Estimated by a model fitted to DFT

Compound	Theory	Remark	Ideal work of separation [J m-2]
monoclinic Pt3Si(11-1) with a cubic PrMg(110) overlayer	ML-predicted r²SCAN+rVV10	-	3.51
hexagonal lutetium(0001) with a tetragonal iron palladium (101) overlayer	ML-predicted r²SCAN+rVV10	-	3.72
cubic copper tantalum selenide (110) with an orthorhombic SRO(010) overlayer	ML-predicted r²SCAN+rVV10	this method failed a lab check: work of separation	0.91
cubic CuAu3(111) with a tetragonal yttrium disilicide (103) overlayer	ML-predicted r²SCAN+rVV10	-	2.11